ML estimates.

We ran ML-r2SCAN on RbSnCo$_4$S$_4$ (#123) and found that its elastic shear modulus is 27.2 GPa.

When Cs$_2$GeSb$_2$ (#63) is calculated with ML-r2SCAN+rVV10, the m$_h$* is 0.78 m0.

We ran ML-r2SCAN on Mn$_9$Nb$_5$Rh (#123) and found that its bulk modulus is 117 GPa.

When Nd4B2O9 (P1) (at 300 K) is calculated with ML-r2SCAN, the lattice thermal conductivity κ$_l$ in the absence of isotopic disorder is 2.32 W m⁻¹ K⁻¹.